# Machine-learning estimates for known or invented materials (not simulated directly)

* tetragonal Mn5Al14Cr4Pt2 (P4/nmm, #129): ML-r2SCAN meta-GGA states at Fermi level with spin-orbit coupling 0.387 per eV per atom